Rough figures, taken from calculations and perturbed at random

Q: What does approximate r²SCAN give for argon interstitial migration in corundum Al2O3 (R-3c) (neutral) (remark: The lowest form's or the saddle's largest moves, in the smaller cell and then in HSE06, add up to over 0.8 Å, so HSE06's value is less sure)?
A: The migration barrier in the (0 0 1) plane is 1.3 eV.

Task: estimate the approximate r²SCAN result for aluminum interstitial migration in zircon-type ZrSiO4 (I4_1/amd) (+3 charge state).
Answer: Em along [0 0 1] 0.78 eV

Q: What does approximate HSE give for lithium interstitial migration in fluorite-type CaF2 (Fm-3m) (+1 charge state)?
A: The migration barrier in all three dimensions is 0.84 eV.

Q: What does approximate HSE give for the beryllium–vacancy pair moving on the yttrium sublattice in rhombohedral YOF (R-3m) (-4 charge state) (remark: The guest and the vacancy have formal charges of one sign, so they may repel, and be kept together only by the definition; The lowest form's or the saddle's largest moves, in the smaller cell and then in HSE06, add up to over 0.8 Å, so HSE06's value is less sure)?
A: The migration barrier in the (0 0 1) plane is 2.4 eV.

Task: estimate the approximate HSE result for the aluminum–vacancy pair moving on the zinc sublattice in zinc-blende ZnTe (F-43m) (-1 charge state).
Answer: migration barrier in all three dimensions 1.04 eV

Task: estimate the approximate r²SCAN result for the antimony–vacancy pair moving on the carbon sublattice in diamond-cubic C (Fd-3m) (-1 charge state) (remark: r2SCAN's barrier changed by -0.91 eV from the smaller supercell to the larger, so it may not be converged in the cell's size).
Answer: migration barrier in all three dimensions 10.53 eV

Q: What does approximate r²SCAN give for Zn migration by the interstitial mechanism in SnO (P4/nmm) (tetragonal, charge +2)?
A: The migration barrier in the (0 0 1) plane is 1.07 eV.

Task: estimate the approximate r²SCAN result for titanium interstitial migration in zinc-blende ZnSe (F-43m) (+1 charge state, unpaired electrons: 3) (remark: The search reached its limit of time before it had tried every likely hop, so a lower path is likelier than usual; If the spin changes on the way, to 1 unpaired electrons, the barrier in r2SCAN could be as low as 1.28 eV).
Answer: migration barrier in all three dimensions 1.14 eV

Q: What does approximate r²SCAN give for the molybdenum–vacancy pair moving on the cobalt sublattice in hcp Co (P6_3/mmc)?
A: The migration barrier in all three dimensions is 0.68 eV.

Task: estimate the approximate r²SCAN result for cobalt interstitial migration in bulk 2H-WSe2 (P6_3/mmc) (neutral, unpaired electrons: 1) (remark: At the lowest form or the saddle a carrier is only weakly bound, and spreads over much of the supercell).
Answer: migration barrier in the (0 0 1) plane 0.84 eV

Q: What does approximate r²SCAN give for chlorine interstitial migration in bixbyite Sc2O3 (Ia-3) (-1 charge state) (remark: In r2SCAN a form with the displaced host atom further from the guest, or the host further rearranged, lies up to 0.6 eV below the lowest compact form)?
A: The migration barrier in all three dimensions is 2.33 eV.

Task: estimate the approximate r²SCAN result for chlorine interstitial migration in zinc-blende ZnS (F-43m) (+1 charge state).
Answer: migration barrier in all three dimensions 1.03 eV

Task: estimate the approximate r²SCAN result for Mo migration by the interstitial mechanism in Y3Al5O12 (Ia-3d) (garnet, charge +2, unpaired electrons: 2).
Answer: migration barrier in all three dimensions 1.49 eV

Task: estimate the approximate r²SCAN result for hydrogen interstitial migration in diamond-cubic Si (Fd-3m) (-1 charge state).
Answer: migration barrier in all three dimensions 0.61 eV

Task: estimate the approximate r²SCAN result for the fluorine–vacancy pair moving on the oxygen sublattice in rutile SnO2 (P4_2/mnm) (+3 charge state) (remark: The guest and the vacancy have formal charges of one sign, so they may repel, and be kept together only by the definition).
Answer: migration barrier in all three dimensions 1.51 eV

Q: What does approximate r²SCAN give for Au migration by the vacancy mechanism in Nb (Im-3m) (bcc, on Nb's site, paired with a vacancy of Nb)?
A: The migration barrier in all three dimensions is 1.28 eV.

Task: estimate the approximate HSE result for nitrogen interstitial migration in anatase TiO2 (I4_1/amd) (+3 charge state).
Answer: migration barrier in all three dimensions 1.87 eV

Task: estimate the approximate HSE result for gallium interstitial migration in ordered ferroelectric Hf0.5Zr0.5O2 (Pc) (+3 charge state).
Answer: Em along [1 0 0] 2.41 eV

Task: estimate the approximate HSE result for Fe migration by the interstitial mechanism in HfO2 (Pca21) (polar orthorhombic, charge +3, unpaired electrons: 1) (remark: If the spin changes on the way, to 5 unpaired electrons, the barrier in r2SCAN could be as low as 2.20 eV; If the spin changes on the way, to 5 unpaired electrons, the barrier in HSE06 could be as low as 2.04 eV; If the spin changes on the way, to 3 unpaired electrons, the barrier in r2SCAN in the smaller cell could be as low as 2.30 eV).
Answer: Em along [0 0 1] 2.8 eV

Task: estimate the approximate r²SCAN result for the tellurium–vacancy pair moving on the silicon sublattice in 4H-SiC (P6_3mc) (-2 charge state).
Answer: migration barrier in the (0 0 1) plane 4.17 eV

Q: What does approximate r²SCAN give for sodium interstitial migration in zinc-blende GaAs (F-43m) (+1 charge state)?
A: The migration barrier in all three dimensions is 1.03 eV.

Task: estimate the approximate HSE result for N migration by the vacancy mechanism in La2O3 (P-3m1) (hexagonal, on O's site, paired with a vacancy of O, charge -1) (remark: At the highest saddle the closed shell isn't the lowest electronic state).
Answer: migration barrier in the (0 0 1) plane 2.17 eV

Task: estimate the approximate HSE result for antimony interstitial migration in bixbyite In2O3 (Ia-3) (+3 charge state) (remark: In r2SCAN a form with the displaced host atom further from the guest, or the host further rearranged, lies up to 0.4 eV below the lowest compact form).
Answer: migration barrier in all three dimensions 1.39 eV

Q: What does approximate r²SCAN give for chlorine interstitial migration in zinc-blende InP (F-43m) (-1 charge state)?
A: The migration barrier in all three dimensions is 1.13 eV.